Surrogate-model predictions

Q: What does ML-predicted r2SCAN+rVV10 give for a film of Au(100) on ZrTe3(001)?
A: The work of separation is 1.16 J/m².

Task: estimate the ML-predicted r2SCAN+rVV10 result for a film of WSi2(001) on SrY2O4(001) (remark: this method failed a lab check: work of separation).
Answer: work of separation 1.77 J/m²

Q: What does ML-predicted r2SCAN+rVV10 give for Pm-3m BaMoO3(100) on Fm-3m Pd(111)?
A: The work of separation is 2.24 J/m².

Task: estimate the ML-predicted r2SCAN+rVV10 result for a film of CaTi2O4(021) on Nb2AlC(0001).
Answer: work of separation 3.62 J/m²

Task: estimate the ML-predicted r2SCAN+rVV10 result for a film of AuZn(110) on Cu(110).
Answer: work of separation 2.92 J/m²

Q: What does ML-predicted r2SCAN+rVV10 give for Fm-3m Rh(111) on Fm-3m NiSi2(111)?
A: The work of separation is 4.48 J/m².

Q: What does ML-predicted r2SCAN+rVV10 give for a film of Pb(100) on TaGe2(10-10)?
A: The work of separation is 1.56 J/m².

Q: What does ML-predicted r2SCAN+rVV10 give for a film of TbAs(100) on HoTl(100)?
A: The work of separation is 2.04 J/m².

Task: estimate the ML-predicted r2SCAN+rVV10 result for a film of DyH2(110) on NaAlF4(010) (remark: this method failed a lab check: work of separation).
Answer: work of separation 0.82 J/m²

Task: estimate the ML-predicted r2SCAN+rVV10 result for a film of Ir2P(110) on PbTi3O7(100) (remark: this method failed a lab check: work of separation).
Answer: work of separation 0.85 J/m²

Task: estimate the ML-predicted r2SCAN+rVV10 result for the La(111)/Ni2Si(210) interface (remark: this method has passed no lab check, and failed one on pairs that react).
Answer: work of separation 3 J/m²

Q: What does ML-predicted r2SCAN+rVV10 give for Ca(001) on N-ended MoN(11−20) (δ-MoN structure) (remark: this method has passed no lab check, and failed one on pairs that react)?
A: The work of separation is 2.42 J/m².